{"compound": "Ti₂CsSbO₆", "space_group": "P6₃", "method": "ML-HSE", "RI": 1.87}
{"compound": "CuSn(NLi3)2(OLi)6", "space_group": "P-1", "method": "ML-HSE", "RI": 1.87}
{"compound": "HfP₂O₇", "space_group": "Pa-3", "method": "ML-HSE", "RI": 1.594}
{"compound": "Al₄La₄SrGeO₁₅", "space_group": "Cmmm", "method": "ML-HSE", "RI": 2.02}
{"compound": "calcium mercury oxide Ca₂HgO₄", "space_group": "I4₁/a", "method": "ML-r²SCAN", "RI": 2.37}
{"compound": "Pr4O4(PO4)Br", "space_group": "Pmn21", "method": "ML-HSE", "RI": 1.89}
{"compound": "NiTi(PO4)2", "space_group": "C2/c", "method": "ML-HSE", "RI": 1.86}
{"compound": "VSrOCl₅", "space_group": "Pbcm", "method": "ML-r²SCAN", "RI": 1.90}
{"compound": "cesium manganese oxide CsMn₃O₆", "space_group": "C2/m", "method": "ML-r2SCAN and HSE06", "RI": 2.05}
{"compound": "Ba2TiCdGe2O9", "space_group": "P21", "method": "ML-r²SCAN", "RI": 1.87}
{"compound": "iron bismuth oxide FeBi₂O₄", "space_group": "P-1", "method": "ML-HSE", "RI": 2.37}
{"compound": "Ga₂SrSe₂S₂", "space_group": "Cccm", "method": "ML-HSE", "RI": 2.27}
{"compound": "alpha-GaF₃", "method": "ML-r²SCAN", "RI": 1.492}
{"compound": "FeCaB₃O₇", "space_group": "Cmme", "method": "ML-HSE", "RI": 1.86}
{"compound": "MgGaB₃O₇", "space_group": "Pnnm", "method": "ML-r2SCAN+U and HSE06", "RI": 1.72}
{"compound": "ScCsSiS₄", "space_group": "P2₁2₁2₁", "method": "ML-HSE", "RI": 2.05}
{"compound": "Al5P3S3", "space_group": "Pmm2", "method": "ML-r²SCAN", "RI": 2.42}
{"compound": "barium sulfide BaS₃", "space_group": "P-42₁m", "method": "ML-HSE", "RI": 2.31}
{"compound": "zirconium tin oxide Zr₃SnO₈", "space_group": "P2₁", "method": "ML-HSE06, of the electrons alone, at long wavelengths", "RI": 2.07}
{"compound": "calcium silver aluminum fluoride CaAgAlF₆", "space_group": "P-31c", "method": "ML-r²SCAN", "RI": 1.470}
{"compound": "strontium molybdenum oxide Sr₂MoO₄", "space_group": "Pbca", "method": "ML-HSE", "RI": 2.15}
{"compound": "C11H13BrN2O", "space_group": "P21", "method": "ML-HSE06, of the electrons alone, at long wavelengths", "RI": 1.648}
{"compound": "BaAl2Te4", "space_group": "Cccm", "method": "ML-r2SCAN, of the electrons alone, at long wavelengths", "RI": 2.47}
{"compound": "BaInAsO", "space_group": "P63mc", "method": "ML-HSE", "RI": 2.61}